# Predictions of a model fitted to DFT for known or invented materials

Q: What does ML-r²SCAN give for BaSrCuO<sub>3</sub> (C2/m)?
A: The highest polar LO phonon frequency is 563 cm⁻¹.

Task: estimate the ML-r²SCAN+U result for Ca<sub>4</sub>CuO<sub>6</sub> (Ama2).
Answer: highest polar LO phonon frequency 643 cm⁻¹

Q: What does ML-r²SCAN+rVV10 and r²SCAN give for MgAl<sub>2</sub>Te<sub>4</sub> (I-4)?
A: The highest polar LO phonon frequency is 344 cm⁻¹.

Task: estimate the ML-r²SCAN result for BaMoO4 (I41/a).
Answer: highest polar LO phonon frequency 896 cm⁻¹

Task: estimate the ML-r²SCAN+U and HSE06 result for UFe₂(PO₄)₂ (P2₁/c).
Answer: highest polar LO phonon frequency 1162 cm⁻¹

Task: estimate the ML-r²SCAN+U and HSE06 result for Ba2TiTeO7 (P4/nmm).
Answer: highest polar LO phonon frequency 824 cm⁻¹

Task: estimate the ML-r²SCAN and r²SCAN+rVV10 result for SmBe2ScS5 (P3).
Answer: highest polar LO phonon frequency 643 cm⁻¹

Q: What does ML-r²SCAN give for LaGaTiO<sub>5</sub> (C2/c)?
A: The highest polar LO phonon frequency is 773 cm⁻¹.

Q: What does ML-r²SCAN give for La<sub>3</sub>Si<sub>9</sub>W<sub>2</sub>Se<sub>3</sub>O<sub>6</sub> (P-1)?
A: The highest polar LO phonon frequency is 754 cm⁻¹.

Task: estimate the ML-r²SCAN result for BaSr<sub>6</sub>O(AsO<sub>4</sub>)<sub>4</sub> (R-3m).
Answer: highest polar LO phonon frequency 920 cm⁻¹

Task: estimate the ML-r²SCAN result for YVO<sub>4</sub> (Cmcm).
Answer: highest polar LO phonon frequency 975 cm⁻¹

Q: What does ML-r²SCAN and r²SCAN+rVV10 give for LiErCl4 (P2/c)?
A: The highest polar LO phonon frequency is 350 cm⁻¹.

Task: estimate the ML-r²SCAN result for BaSrNb2V2O12 (P-421m).
Answer: highest polar LO phonon frequency 989 cm⁻¹

Q: What does ML-r²SCAN give for MgMn2S4 (Pnnm)?
A: The highest polar LO phonon frequency is 396 cm⁻¹.

Task: estimate the ML-r²SCAN result for Y<sub>3</sub>PdGa<sub>5</sub>O<sub>14</sub> (P321).
Answer: highest polar LO phonon frequency 769 cm⁻¹

Q: What does ML-PBEsol+U give for Ti6Ir4Rh2O21 (Fd-3m)?
A: The highest polar LO phonon frequency is 743 cm⁻¹.